Estimated by a model fitted to DFT

compound; theory; remark; result
rhombohedral BaTiO₃(11-20) on cubic ZrOS(110); ML-estimated r²SCAN+rVV10; -; separation work 1.5 J/m^2
Sr(111)/PtSi(011) (MnP structure); ML-estimated r²SCAN+rVV10; this method has passed no lab check, and failed one on pairs that react; ideal work of separation (W_sep) 2.4 J/m^2
tetragonal ZnCN₂(110) on tetragonal ZnSiAs₂(101); ML-estimated r²SCAN+rVV10; -; separation work 0.54 J/m^2
F-43m InSb(110) on P21/m HfSe3(001); ML-estimated r²SCAN+rVV10; -; separation work 0.23 J/m^2